Rough figures, taken from calculations and perturbed at random.

With exchange and correlation described by approximate r²SCAN, the segregation energy from bulk Si for substitutional As on Ge or Si sites at the Si₀.₇₅Ge₀.₂₅/Si(110) interface (impurity sheet density 1.19×10¹⁴ cm⁻²) (remark: the alloy is an ordered stand-in) is 0.0 eV.
Going by approximate r²SCAN, the impurity segregation energy (interface minus bulk Si₀.₅Ge₀.₅) for substitutional In on Ge or Si sites at the Si₀.₅Ge₀.₅/Si(111) interface (impurity sheet density 1.95×10¹⁴ cm⁻²) (remark: the alloy is an ordered stand-in) should be 0.03 eV.
Approximate HSE puts the segregation energy from bulk Si for substitutional Se on Ge or Si sites at the Si₀.₅Ge₀.₅/Si(111) interface (impurity sheet density 1.95×10¹⁴ cm⁻²) (remark: the alloy is an ordered stand-in) at -0.02 eV.
The approximate HSE value of the impurity segregation energy (interface minus bulk Si₀.₅Ge₀.₅) for Al in place of Ge or Si at the interface of Si0.5Ge0.5 on Si(111) (1.95×10¹⁴ per cm²) (remark: the alloy is an ordered stand-in) is about 0.02 eV.
System: Cd substituting for Al, Ga or In at the In₀.₅Al₀.₅As/In₀.₅Ga₀.₅As(001) interface (impurity sheet density 1.44×10¹⁴ cm⁻²); functional: approximate HSE; impurity segregation energy (interface minus bulk In₀.₅Al₀.₅As): about -0.1 eV.
With exchange and correlation described by approximate HSE, the segregation energy from bulk Si for Cu_i at the Ge/Si(111) heterointerface (impurity sheet density 1.95×10¹⁴ cm⁻²) (remark: another sort of site lies lower) is 0.0 eV.
Approximate HSE predicts the segregation energy from bulk Si for Se replacing Ge or Si at the interface between Ge and the Si(001) substrate (impurity sheet density 1.69×10¹⁴ cm⁻²) to be 0.0 eV.
Estimated impurity segregation energy (interface minus bulk GaN) for substitutional S on the N site at the Al₀.₂₅Ga₀.₇₅N/GaN(0001) interface (impurity sheet density 2.85×10¹⁴ cm⁻²) (approximate HSE): about -0.02 eV.
For Fe in place of Ga or In at the interface of In0.25Ga0.75N on GaN(0001) (2.85×10¹⁴ per cm²) (remark: a nearly equal site gives another shift), the impurity segregation energy (interface minus bulk In₀.₂₅Ga₀.₇₅N) at the approximate r²SCAN level of theory is about -0.05 eV.
For In replacing Ge or Si at the interface between Ge and the Si(110) substrate (impurity sheet density 1.59×10¹⁴ cm⁻²), the approximate HSE segregation energy from bulk Si is -0.5 eV.
Applied to substitutional Mg on Ge or Si sites at the Si₀.₅Ge₀.₅/Si(001) interface (impurity sheet density 1.69×10¹⁴ cm⁻²) (remark: the alloy is an ordered stand-in), approximate r²SCAN gives the impurity segregation energy (interface minus bulk Si₀.₅Ge₀.₅) as about 0.1 eV.
Based on approximate r²SCAN, the segregation energy from bulk Ge for In_Ge at the GaAs/Ge(001) heterointerface (impurity sheet density 0.78×10¹⁴ cm⁻²) is estimated at about -0.64 eV.
Here the impurity segregation energy (interface minus bulk Al₀.₅Ga₀.₅As) for substitutional Se on the As site at the Al₀.₅Ga₀.₅As/GaAs(001) interface (impurity sheet density 1.56×10¹⁴ cm⁻²) is given by approximate r²SCAN as about 0.0 eV.
